README: all listed values are machine-learned estimates of what the stated method would give and should not be cited as calculations or measurements. Some random noise has been added.

In the case of the complex formed when an interstitial Pd atom joins a vacancy whose nearest neighbours include one In in germanium, the interstitial detachment energy (cost of moving the added interstitial far from the cluster, all species neutral) from estimated HSE06 is 2.70 eV.
Applied to the Sb(0001)/TiSi2(111) (C54 structure) boundary decorated with 9.8e14 S atoms per square centimetre (remark: not checked against measurements), estimated r2SCAN gives the interfacial work of separation as 0.2 J/m2.
Estimated r2SCAN+rVV10 | a film of TiN(001) on Ti-ended Ti3SiC2(0001) (312 MAX structure) with an amount of C equivalent to 0.18 ML at the interface (remark: this method has passed no lab check, and failed one on pairs that react) | relaxed film-substrate work of separation | about 2.2 J/m²
We consider the amorphous ErLaO3/Si(001) interface with a single Sb atom replacing Si (remark: an idealized interface; a learned potential made the glass), for which the estimated r2SCAN interface segregation energy (referenced to the dopant inside the semiconductor, negative if the best interface site attracts it) is -0.5 eV.
Checked the estimated HSE06 binding energy (energy released when two neutral defects form a neutral pair) for C substituting for Sb with a single Cd atom replacing Ga as its nearest neighbour in zinc-blende GaSb and got about 0.13 eV.
Estimated HSE06 puts the neutral-interstitial binding energy for silicon containing interstitial Cl attached to a vacancy with two C on neighbouring lattice sites at 4.6 eV.
For the impurity-modified work of separation for an interface holding N at 7.9 atoms per nm² between Mo(110) and rock salt-type LiF(001) (remark: not checked against measurements), the estimated r2SCAN value is about 0.1 J/m2.
Density functional theory with estimated r2SCAN puts the dopant segregation energy (positive if the dopant prefers the semiconductor interior to every interface site) for the Ru (hcp)/SiGe(110) interface with interstitial Pd (remark: an idealized interface) at about -1.54 eV.
Going by estimated r2SCAN+rVV10, the relaxed separation work (lower of the values for leaving the impurity on the film or on the substrate) for spinel-type ZnAl2O4(001) covered first with N at a dose of 3.1e14 cm^-2 and then with Sn(100) (remark: this method failed a lab check: a work of adhesion's change between two substrates) should be 0.9 J/m2.
According to estimated r2SCAN, the separation energy per unit area (after relaxation, impurity kept on the side that minimizes the energy) for an overlayer of Pd(001) on InTaO4(-111) (wolframite structure) with 4.2 atoms of B per square nanometre at the buried interface (remark: not checked against measurements) equals about 0.8 J/m2.
Q: What is the estimated r2SCAN interface segregation energy (referenced to the dopant inside the semiconductor, negative if the best interface site attracts it) for an extra Cl atom between lattice sites at an interface site in the TiNi3/Si(111) stack (remark: an idealized interface)? A: -4.1 eV.
At the estimated r2SCAN+rVV10 level, the work of separation after relaxation for the Au(001)/ReB2(10-10) (rhenium diboride structure) boundary decorated with 1.4e15 Mg atoms per square centimetre (remark: this method has passed no lab check, and failed one on pairs that react) is 3.03 J/m².
The short answer is that the estimated HSE06 defect binding energy (pair and separate parts all uncharged, positive means bound) for the O_N substitutional defect directly beside substitutional vanadium on the B site in BN (P63/mmc) is about 2.44 eV.
Going by estimated HSE06, the neutral-pair binding energy for the nearest-neighbour configuration of the S interstitial and the Cu_i defect in ZrO2 (P21/c) should be 3.7 eV.
Our estimated HSE06 estimate of the neutral complex binding energy for the O-on-N substitution and one O atom in an interstitial position on neighbouring sites in Si3N4 is 3.3 eV.
Density functional theory with estimated r2SCAN+rVV10 puts the separation energy per unit area (after relaxation, impurity kept on the side that minimizes the energy) for Ta-ended tungsten carbide-type TaN(10-11) covered first with Cl impurities at 5.2e14 cm⁻² and then with Ga(010) (remark: this method has passed no lab check, and failed one on pairs that react) at 1.1 J/m².
